Ca₄Mo₂PdO₁₂ (space group P1) | ML-r2SCAN | ion-clamped dielectric constant: 5.83
Na₈HfSb₄ (space group Fd-3m), T = 300 K | ML-r²SCAN+rVV10 | isotopically pure lattice thermal conductivity: 1.01 W/(m·K)
lithium cobalt vanadium oxide (LiCoVO₄) (space group Pnma) | ML-HSE06 | ion-clamped dielectric constant: 4.10
C4P2F12 (space group P-1) | ML-r²SCAN+rVV10 | hole eff. mass: 5.2 m_e
MgBe₂(PO₄)₂ (space group R3), Mg–P antisite pair, charge: 0 | ML-r2SCAN | energy cost of swapping two nearby atoms: 4.84 eV
Si₀.₈₃B₀.₁Mg₀.₀₇O₀.₆N₀.₈₆ glass | ML-r²SCAN+rVV10 (remark: a learned potential made the glass) | ρ: 2.74 g/cm³
Ba(SCN)2 (space group I4), N on S's site | ML-HSE06 (remark: further charges may be stable) | acceptor ionization energy (-1/0): 1.76 eV
GaAs₀.₁₂₅P₀.₈₇₅/Zn₀.₈₇₅Mg₀.₁₂₅Se heterostructure grown on GaAs(001) | ML-HSE06 + spin-orbit coupling (remark: this method failed a lab check) | Ec(second layer) - Ec(first layer): 0.00 eV
HfTe₂–single-layer WSe₂ interface | ML-r²SCAN+rVV10 | ideal work of separation (unrelaxed): 0.26 J/m2
Ba₄ZnIn (space group P4/mmm) | ML-r2SCAN | K0: 15.4 GPa
WO₃-HfO₂ glass (41 mol% HfO₂, balance WO₃) | ML-r²SCAN+rVV10 (remark: a learned potential made the glass) | ρ: 6.50 g/cm³
Mg₈Pd₂Ag(010) slab (space group Cm) | ML-r2SCAN | surface energy σ: 0.95 J/m2
MgSc₄Mn₂ (space group I4/mmm) | ML-r2SCAN | estimated bandgap: 0.00 eV
R-3m NaRhO2(0001) on P42/nmc ZrO2(101) | ML-r²SCAN+rVV10 with HSE06 band edges | Ev(film) - Ev(substrate): 4.48 eV
Th₂CaZn₂ (space group P4/mbm) | ML-r2SCAN | enthalpy of formation: -0.15 eV atom⁻¹
LaICl₂ (space group C2/m) | ML-r²SCAN+rVV10 | electron band mass: 8.8 m_e
Ac₁₁La₅O₂₄ (space group C2), Ac–La antisite pair, charge: 0 | ML-r2SCAN | energy cost of swapping two nearby atoms: -0.27 eV
Li₂Sn₂S₃(02-3) slab (space group P-1) | ML-r²SCAN+rVV10 | ionization energy: 4.74 eV
KVO₂(HSbO₄) (space group Pbca) | ML-r2SCAN | enthalpy of formation: -1.96 eV atom⁻¹
Y₁₄BiSb (space group P-6m2) | ML-r2SCAN | enthalpy of formation: -0.26 eV atom⁻¹
RhSi₄Tb₄ (space group P1) | ML-r2SCAN | intraband plasma frequency: 2.06 eV
FePt2W (space group P2/m), (110) surface | ML-r2SCAN | electron work function: 4.99 eV
LiCuBe₆Al(101) slab (space group I4₁md) | ML-PBEsol | electron work function: 4.03 eV
KNaY₂F₈ (space group Pmmm) | ML-HSE06 | estimated bandgap: 9.15 eV
orthorhombic BaZnOS (010)/orthorhombic FeSe₂ (010) junction | ML-r²SCAN+rVV10 with HSE06 band edges | Ev(film) - Ev(substrate): -1.42 eV
Sr₃CeTi₄O₁₂ (space group Pm) | ML-HSE06 | estimated bandgap: 0.00 eV
Al₃Sc (111)/CuAlO₂ (01−12) | ML-r²SCAN+rVV10 with HSE06 band edges | ΦBn: 1.52 eV
Sc3GaO6 (space group R-3), Al on Sc's site | ML-DD-RSH-CAM (remark: further charges may be stable) | transition level ε(0/+1) measured from the VBM: 1.54 eV
Hf12PN15 (space group R3) | ML-r2SCAN | hole eff. mass: 1.52 m_e
Sc3V2Ni15Ge4 (space group P4/mmm) | ML-r2SCAN | K0: 173 GPa
NaTa₀.₂₅Nb₀.₇₅O₃/PbZr₀.₂₅Ge₀.₇₅O₃ heterostructure grown on SrTiO₃(001) | an ML model of a dielectric-dependent hybrid + spin-orbit coupling (remark: this method failed a lab check) | Ec(second layer) - Ec(first layer): 0.51 eV
amorphous As26Sb19P55 | an ML model of a learned potential | ρ: 4.22 g/cm³